Machine-learning estimates, not calculations

When a lutetium–sodium defect pair (Lu_Hf–Na_i) in ferroelectric orthorhombic HfO2 is calculated with estimated DFT-HSE06, the association energy for n-type limit, E_F = E_c (> 0 is attractive) is 0.14 eV. When a vacancy of Si next to interstitial Co in diamond cubic Si in Fd-3m is calculated with ML-DFT-HSE06, the association energy for E_F = E_v + E_g/2 (> 0 is attractive) is 1.59 eV. We ran estimated DFT-HSE06 on rhenium diffusing interstitially in zincblende GaAs (q = +2) and found that its migration barrier is 1.24 eV. We ran ML-DFT-HSE06 on an arsenic–niobium defect pair (AsO–NbSi) in α-quartz SiO2 and found that its association energy for As_O^•• + Nb_Si^• -> (As_O–Nb_Si)^••• (> 0 is attractive) is 0.27 eV. We ran ML-predicted DFT-HSE06 on an indium–vacancy defect pair (InGa–VGa) in wurtzite GaN (remark: shallow levels aren't counted) and found that its trap level E_t − E_v (-1/0) is 1.39 eV. We ran ML-predicted DFT-HSE06 on an yttrium–copper defect pair (Y_Hf–Cu_i) in HfZrO4 in Pc (compositionally ordered alloy) and found that its association energy for Y_Hf′ + Cu_i′ -> (Y_Hf–Cu_i)′′ (> 0 is attractive) is 0.14 eV. When a sulfur–nickel defect pair (S_C–Ni_i) in 4H-SiC in P63mc is calculated with ML-predicted DFT-HSE06 (remark: shallow levels aren't counted), the trap level E_t − E_v (-1/0) is 3.09 eV. We ran ML-DFT-HSE06 on As on O's site next to Na on Zr's site in ZrSiO4 in I41/amd and found that its association energy for As_O^••• + Na_Zr′ -> (As_O–Na_Zr)^•• (> 0 is attractive) is 4.93 eV. We ran ML-predicted DFT-r2SCAN on iron diffusing interstitially in wurtzite ZnO (q = +3) and found that its migration barrier is 0.85 eV. We ran ML-estimated DFT-HSE06 on an indium–yttrium defect pair (InSi–YSi) in β-Si3N4 and found that its association energy for In_Si^× + Y_Si^• -> (In_Si–Y_Si)^• (> 0 is attractive) is 0.41 eV. We ran surrogate DFT-HSE06 on a phosphorus–sulfur defect pair (PO–SO) in cubic Sc2O3 in Ia-3 (remark: shallow levels aren't counted) and found that its trap level E_t − E_v (-1/+1) is 3.19 eV. When Be migration by the interstitial mechanism in BAs in F-43m (zinc-blende, charge +2) is calculated with ML-estimated DFT-r2SCAN, the migration barrier is 1.14 eV. When a sulfur–vacancy defect pair (SO–VZr) in monoclinic ZrO2 is calculated with surrogate DFT-HSE06, the association energy for S_O^× + V_Zr′′′′ -> (S_O–V_Zr)′′′′ (> 0 is attractive) is 1.66 eV. When an oxygen–chromium defect pair (O_S–Cr_i) in tungstenite (WS2) in P63/mmc is calculated with ML-predicted DFT-HSE06, the association energy for p-type limit, E_F = E_v (> 0 is attractive) is 0.05 eV. We ran ML-DFT-HSE06 on a fluorine–iron defect pair (FO–FeAl) in alpha-Al2O3 in R-3c and found that its association energy for F_O^• + Fe_Al^•• -> (F_O–Fe_Al)^••• (> 0 is attractive) is -0.89 eV. When Pd on C's site next to Sn on C's site in C in Fd-3m is calculated with ML-DFT-HSE06 (remark: shallow levels aren't counted), the trap depth E_c − E_t (+1/+2) is 4.85 eV. We ran ML-predicted DFT-HSE06 on a carbon–lithium defect pair (CTi–LiTi) in rutile (TiO2) and found that its association energy for C_Ti^× + Li_Ti′ -> (C_Ti–Li_Ti)′ (> 0 is attractive) is 0.8 eV. We ran surrogate DFT-HSE06 on Sr on Zn's site next to a vacancy of O in InGaZnO4 in P2/m (an ordered alloy) and found that its association energy for E_F = E_v + E_g/2 (> 0 is attractive) is 0.42 eV. When Zn on B's site next to interstitial O in cubic BN is calculated with ML-estimated DFT-HSE06, the association energy for Zn_B^• + O_i^× -> (Zn_B–O_i)^• (> 0 is attractive) is 0.8 eV. When a calcium–fluorine defect pair (Ca_Sn–F_i) in rutile SnO2 in P42/mnm is calculated with surrogate DFT-HSE06, the association energy for Ca_Sn′′ + F_i′ -> (Ca_Sn–F_i)′′′ (> 0 is attractive) is -0.31 eV. We ran ML-predicted DFT-r2SCAN on tin diffusing interstitially in zincblende GaP (q = 0) and found that its migration barrier is 1 eV. When a sodium–titanium defect pair (NaIn–TiIn) in zincblende InP in F-43m is calculated with ML-predicted DFT-HSE06 (remark: shallow levels aren't counted), the trap level E_t − E_v (-1/0) is 0.12 eV. When carbon diffusing interstitially in bixbyite In2O3 (q = -2) is calculated with ML-predicted DFT-HSE06, the migration barrier is 2.02 eV. We ran ML-predicted DFT-HSE06 on a sulfur–vacancy defect pair (SO–VLa) in hexagonal La2O3 in P-3m1 and found that its association energy for S_O^•• + V_La′′′ -> (S_O–V_La)′ (> 0 is attractive) is 2.45 eV. We ran ML-predicted DFT-HSE06 on a zinc–hydrogen defect pair (Zn_Al–H_i) in rhombohedral perovskite LaAlO3 (remark: shallow levels aren't counted) and found that its trap level E_t − E_v (+1/+2) is 0.21 eV. When Sb migration by the interstitial mechanism in YF3 in Pnma (orthorhombic, charge +3) is calculated with estimated DFT-r2SCAN, the migration barrier is 1.66 eV. When W migration by the interstitial mechanism in ZnTe in F-43m (zinc-blende, charge +1) is calculated with estimated DFT-r2SCAN, the migration barrier is 1.09 eV. We ran estimated DFT-HSE06 on an oxygen–tin defect pair (OS–SnMo) in 2H-MoS2 and found that its association energy for neutral defects (> 0 is attractive) is 0.25 eV. We ran ML-estimated DFT-HSE06 on diffusion of the Ba_Ge-V_Ge complex in diamond-cubic Ge (q = +2) and found that its migration barrier is 2.07 eV. We ran surrogate DFT-HSE06 on a manganese–silicon defect pair (Mn_Si–Si_i) in zircon-type HfSiO4 (remark: shallow levels aren't counted) and found that its trap level E_t − E_v (+1/+3) is 3.54 eV. We ran ML-DFT-HSE06 on an arsenic–tin defect pair (AsO–SnGa) in monoclinic Ga2O3 (remark: shallow levels aren't counted) and found that its trap level E_t − E_v (+1/+2) is 1.95 eV. We ran surrogate DFT-HSE06 on a nickel–vacancy defect pair (NiGe–VO) in rutile GeO2 in P42/mnm and found that its association energy for n-type limit, E_F = E_c (> 0 is attractive) is 0.91 eV.